Machine-learning estimates, not calculations

[ML-estimated r2SCAN+rVV10] cubic FeRh(100) deposited on tetragonal Bi2O2Se(101) (remark: this method failed a lab check: work of separation): separation work = 2.13 J/m²
[ML-estimated r2SCAN+rVV10] hexagonal Ti(0001) deposited on CrB-type NiB(111): separation work = 4.97 J/m²
[ML-estimated r2SCAN+rVV10] cubic AlAs(110) deposited on rhombohedral RbDyS2(0001): separation work = 0.18 J/m²
[ML-estimated r2SCAN+rVV10] bct Pa(101) deposited on tetragonal W5Si3(101): separation work = 4.13 J/m²
[ML-estimated r2SCAN+rVV10] hexagonal LaCu2(0001) deposited on cubic LaPd3(111): separation work = 2.51 J/m²
[ML-estimated r2SCAN+rVV10] B2 VTc(110) deposited on trigonal CuScS2(11-20) (remark: this method failed a lab check: work of separation): separation work = 2.43 J/m²
[ML-estimated r2SCAN+rVV10] orthorhombic PtGe2(101) deposited on rhombohedral CuInO2(01-12) (remark: this method failed a lab check: work of separation): separation work = 1.29 J/m²
[ML-estimated r2SCAN+rVV10] cubic Ge(111) deposited on orthorhombic Ba2ZnSb2(110): separation work = 0.97 J/m²
[ML-estimated r2SCAN+rVV10] orthorhombic PtSi(011) deposited on tetragonal LaOF(001) (remark: this method failed a lab check: work of separation): separation work = 0.98 J/m²
[ML-estimated r2SCAN+rVV10] tetragonal TiAl(001) deposited on trigonal HfTe2(0001): separation work = 1.81 J/m²
[ML-estimated r2SCAN+rVV10] cubic SrMg(110) deposited on tetragonal Ca4As2O(101) (remark: this method failed a lab check: work of separation): separation work = 0.83 J/m²
[ML-estimated r2SCAN+rVV10] C15 MgCu2(110) deposited on rutile IrO2(110): separation work = 3.11 J/m²